Predictions of a model fitted to DFT (not calculations).

| crystal | space group | method | bulk modulus (K) [GPa] |
|---|---|---|---|
| Zn2Te2O6 | R-3 | ML-r2SCAN+rVV10 | 31 |